Approximate values from a learned model for possibly hypothetical materials (not first-principles results).

ML-r2SCAN run on La5Si4 (space group No. 180) finished: ρλ product along the best axis = 46.2 ×10⁻¹⁶ Ω m²
ML-r2SCAN run on La2Al13Zn6Ag2 (space group P4/mmm) finished: ρλ product along the best axis = 13.8 ×10⁻¹⁶ Ω m²
ML-r2SCAN run on Zr9ScTa3NbSi7 (space group No. 139) finished: ρλ product along the best axis = 16.6 ×10⁻¹⁶ Ω m²
ML-r²SCAN+rVV10 run on SrSnSe (space group No. 139) finished: ρλ product along the best axis = 16.6 ×10⁻¹⁶ Ω m²
ML-r2SCAN run on Sr2Pd2Pt2S3 (space group No. 64) finished: ρλ product along the best axis = 36.2 ×10⁻¹⁶ Ω m²
ML-r2SCAN run on CaAlGa10 (space group Pmmm) finished: ρλ product along the best axis = 9.6 ×10⁻¹⁶ Ω m²
ML-r2SCAN run on Y3Ir7Sn2 (space group No. 166) finished: ρλ product along the best axis = 19.0 ×10⁻¹⁶ Ω m²
ML-r2SCAN run on Mg6IrTe2 (space group P-62m) finished: ρλ product along the best axis = 22.3 ×10⁻¹⁶ Ω m²
ML-r2SCAN run on Sr8Mg2Cu8Ge14Au7 (space group No. 119) finished: ρλ product along the best axis = 15.9 ×10⁻¹⁶ Ω m²
ML-r²SCAN+rVV10 run on MnNi2Bi (space group No. 11) finished: ρλ product along the best axis = 11.4 ×10⁻¹⁶ Ω m²
ML-r2SCAN run on Ca2AgGa6 (space group I41/amd) finished: ρλ product along the best axis = 14.6 ×10⁻¹⁶ Ω m²
ML-r2SCAN run on YMgSi (space group R-3) finished: ρλ product along the best axis = 27.2 ×10⁻¹⁶ Ω m²
ML-r2SCAN run on In8IrZn2 (space group No. 72) finished: ρλ product along the best axis = 13.8 ×10⁻¹⁶ Ω m²
ML-r²SCAN+rVV10 run on Ba8Bi3Sb3 (space group C2) finished: ρλ product along the best axis = 55.3 ×10⁻¹⁶ Ω m²
ML-r2SCAN run on YZr2Ga (space group Cmcm) finished: ρλ product along the best axis = 13.4 ×10⁻¹⁶ Ω m²
ML-r2SCAN run on Sc2AsP (space group No. 166) finished: ρλ product along the best axis = 49.7 ×10⁻¹⁶ Ω m²
ML-r2SCAN run on Ca8AuO2 (space group No. 12) finished: ρλ product along the best axis = 24.8 ×10⁻¹⁶ Ω m²
ML-r2SCAN run on Sc3CoGa3Ge2 (space group Pmc21) finished: ρλ product along the best axis = 24.6 ×10⁻¹⁶ Ω m²
ML-r2SCAN run on Zr4Ti3NbGa24 (space group No. 12) finished: ρλ product along the best axis = 17.7 ×10⁻¹⁶ Ω m²
ML-r²SCAN+rVV10 run on Ti4P3S (space group P63/mmc) finished: ρλ product along the best axis = 16.1 ×10⁻¹⁶ Ω m²
ML-r2SCAN run on ZrSc2InGaAu (space group No. 129) finished: ρλ product along the best axis = 16.5 ×10⁻¹⁶ Ω m²
ML-r2SCAN run on ScAgZn (space group No. 194) finished: ρλ product along the best axis = 9.0 ×10⁻¹⁶ Ω m²
ML-r2SCAN run on Ca3ZrZn4 (space group No. 123) finished: ρλ product along the best axis = 14.3 ×10⁻¹⁶ Ω m²
ML-r2SCAN run on MnRh5Au4 (space group C2/m) finished: ρλ product along the best axis = 9.8 ×10⁻¹⁶ Ω m²